Rough figures, taken from calculations and perturbed at random.

Applied to bismuth substituted for arsenic at the interface of AlAs grown on GaAs(001) (0.78 x 10^14 cm^-2), approximate DFT-r2SCAN gives the interface segregation energy with respect to a bulk-like site in GaAs as about -0.02 eV.
Result for O migration by the vacancy mechanism in SiC (P63mc, 4H, on C's site, paired with a vacancy of C, charge 0), approximate DFT-r2SCAN level, upper limit of the migration energy for three-dimensional diffusion: 5.40 eV.
Based on approximate DFT-r2SCAN, the upper limit of the migration energy for three-dimensional diffusion for Cl migration by the vacancy mechanism in BeO (P63mc, wurtzite, on O's site, paired with a vacancy of O, charge +1) (remark: At the highest saddle the closed shell isn't the lowest electronic state) is estimated at about 5.36 eV.
The approximate DFT-r2SCAN prediction for the barrier to long-range migration in three dimensions of F interstitial migration in fcc Rh is about 0.86 eV.
For a native O interstitial adjacent to a substitutional Ge impurity at the Zr site in monoclinic O2Zr (P21/c), we find the approximate DFT-HSE06 complex binding energy (positive = bound) for neutral defects to be about 0.42 eV.
In this work, the ΔΦBn for the sulfur atom replacing silicon at film site 1, with 2 titanium and 3 silicon neighbours, in wide sample 3 of an amorphous Ti0.50Si0.50 contact to silicon at the approximate r²SCAN (VASP, unrelaxed) level is about 0.05 eV.
The metastable (-/2-) CTL below the CBM obtained with approximate DFT-HSE06 for Be on B's site next to interstitial H in cubic BAs (F-43m) is about 0.62 eV.
The Ec(GaAs) - Ec(Ge) for the GaAs/Ge(001) heterointerface, according to approximate DFT-HSE06, is about -0.2 eV.
Question: For the O-doped Mo Σ5(310) GB (interstitial site 1), what is the E_seg per defect in approximate r²SCAN (VASP, on a learned potential's structure, cutoff ev: 450, mesh ang: 32, semicore: True)? Answer: about -1.55 eV.
According to approximate r²SCAN+rVV10 with HSE06 band edges, the electron barrier height for ScS(100) on a monoclinic Al2O3(100) substrate (remark: this method failed a lab check: a barrier's change between two metals on one substrate) equals about 1.78 eV.
For the site energy when replacing arsenic in the interior of Al0.5Ga0.5As, with the main interface site taken as zero of Sb in place of As at the interface of Al0.5Ga0.5As on GaAs(001) (1.56×10¹⁴ per cm²), approximate DFT-r2SCAN yields 0.15 eV.
Evaluating the complex binding energy (positive = bound) for Mg_Ga′ + V_P′′ → (Mg_Ga–V_P)′′′ for a P monovacancy adjacent to a substitutional Mg impurity at the Ga site in cubic GaP (remark: v_P can rearrange into a lower defect) with approximate DFT-HSE06 gives about 0.00 eV.
According to approximate DFT-r2SCAN, the grain-boundary segregation free energy ΔG_seg for Cu solute in Al at 600 K equals -0.20 eV.
The approximate DFT-r2SCAN functional places the grain-boundary segregation free energy ΔG_seg for Al solute in Ru at 600 K at -0.63 eV.
